Estimated by a model fitted to DFT

Task: estimate the ML-predicted r2SCAN+rVV10 result for PdAs<sub>2</sub>(110) (Pa-3) covered by V(100) (Im-3m).
Answer: work of separation W<sub>sep</sub> 3.62 J/m²

Task: estimate the ML-predicted r2SCAN+rVV10 result for CaZnF<sub>4</sub>(001) (I4<sub>1</sub>/a) covered by ZnP<sub>2</sub>(001) (P4<sub>3</sub>2<sub>1</sub>2).
Answer: work of separation W<sub>sep</sub> 0.64 J/m²

Task: estimate the ML-predicted r2SCAN+rVV10 result for Pm-3m PrMg(110) on P213 RuSi(110) (remark: this method failed a lab check: work of separation).
Answer: work of separation W<sub>sep</sub> 3.16 J/m²

Task: estimate the ML-predicted r2SCAN+rVV10 result for SrAl<sub>4</sub>O<sub>7</sub>(100) (C2/c) covered by Ho(0001) (P6<sub>3</sub>/mmc) (remark: this method failed a lab check: work of separation).
Answer: work of separation W<sub>sep</sub> 1.67 J/m²

Task: estimate the ML-predicted r2SCAN+rVV10 result for the Rh(001)/Y-terminated YB<sub>2</sub>(0001) (aluminium diboride structure) interface (remark: this method has passed no lab check, and failed one on pairs that react).
Answer: work of separation W<sub>sep</sub> 4.73 J/m²

Task: estimate the ML-predicted r2SCAN+rVV10 result for Fm-3m TbTe(100) on P42/mnm ZnF2(100) (remark: this method failed a lab check: work of separation).
Answer: work of separation W<sub>sep</sub> 1.15 J/m²

Task: estimate the ML-predicted r2SCAN+rVV10 result for Pt<sub>2</sub>Te<sub>3</sub>(0001) (R-3m) covered by YSi<sub>2</sub>(10-10) (P6/mmm).
Answer: work of separation W<sub>sep</sub> 0.49 J/m²

Task: estimate the ML-predicted r2SCAN+rVV10 result for Fd-3m LiGa(111) on C2/m Hf2Te(001).
Answer: work of separation W<sub>sep</sub> 0.78 J/m²